MoCoNi2O6 in Cmmm
functional: ML-r²SCAN+U and HSE06
high-frequency dielectric constant ε_∞: 5.8

Ca4Te3S in P-4m2
functional: ML-r2SCAN meta-GGA
electronic contribution to the dielectric constant from r2SCAN: 4.0

KCl in P63/mmc
functional: ML-r2SCAN meta-GGA
electronic contribution to the dielectric constant from r2SCAN: 2.2

PbLi8O6 in R-3
functional: ML-HSE06 hybrid DFT
high-frequency dielectric constant ε_∞: 3.3

Li3PaO4 in I4/mmm
functional: ML-r²SCAN+U and HSE06
high-frequency dielectric constant ε_∞: 3.5

MnFrBr3 in R-3m
functional: ML-HSE06 hybrid DFT
high-frequency dielectric constant ε_∞: 3.3

Ga2CoSe4 in I-4
functional: ML-HSE06 hybrid DFT
high-frequency dielectric constant ε_∞: 6.8

TbI3O9 in P21/c
functional: ML-r2SCAN meta-GGA
high-frequency dielectric constant ε_∞: 3.8

VBaLiF6 in C2
functional: ML-r²SCAN+U and HSE06
high-frequency dielectric constant ε_∞: 2.1

MoMnRb3As3O13 in P-1
functional: ML-r2SCAN meta-GGA
high-frequency dielectric constant ε_∞: 3.2

Li3Na5Br8 in Pca21
functional: ML-r2SCAN meta-GGA
electronic contribution to the dielectric constant from r2SCAN: 2.7

SrCaF4 in Cmc21
functional: ML-r2SCAN meta-GGA
high-frequency dielectric constant ε_∞: 2.1